Predictions of a model fitted to DFT for materials that may not exist (not calculations)

## Na4Bi2O5 [P-1, no. 2]
ML-DD-r2SCANH with spin-orbit coupling results
predicted band gap Eg: 4.3 eV

## KEuCl3 [Cmcm]
ML-r2SCAN+rVV10 results
hole effective mass: 33 m₀

## La2GeTe4 [Pbam], (201) surface, from the bulk band edges
ML-HSE06 results
ionization potential: 4.7 eV

## Li4RaAs2 [I4/mcm, no. 140]
ML-HSE06 results
ε_inf: 7.5

## AgPdTe2 [Pmma, no. 51]
ML-r2SCAN results
bulk modulus B: 66 GPa

## AgCr(PO4)2 [P-1, no. 2], 300 K
ML-r2SCAN+U results
lattice contribution to thermal conductivity in the isotopically pure limit: 6 W/(m K)

## CaAl [Pm-3m], (111) surface
ML-r2SCAN results
work function Φ: 3.1 eV

## K5Li3TlBr9 [Pm-3, no. 200]
ML-r2SCAN+rVV10 results
heat of formation: -1.8 eV atom⁻¹

## DyTaO4 [P2/c]
ML-r2SCAN results
hole effective mass: 2.2 m₀

## Zn2CoWO6 [P3c1, no. 158]
ML-r2SCAN+U results
static relative permittivity: 25

## Li2AcAlO4 [I-42m, no. 121], neutral O vacancy, O-rich conditions
ML-r2SCAN results
formation enthalpy: 6.8 eV

## SrTm2O4 [Cmcm, no. 63], (001) facet
ML-r2SCAN results
E_surf: 1.3 J/m2